Approximate values from a learned model for materials that may not exist.

ML-HSE06 run on VNi7S16 (R-3) finished: predicted band gap = 0.00 eV
ML-GW (G0W0@r²SCAN) run on KSbO5H4 (P-1) finished: predicted band gap = 6.71 eV
ML-HSE06 run on BiBaCsTeO6 (P4/nmm) finished: predicted band gap = 2.55 eV
ML-GW (G0W0@r²SCAN) run on Y5Gd3O12 (P1) finished: predicted band gap = 6.00 eV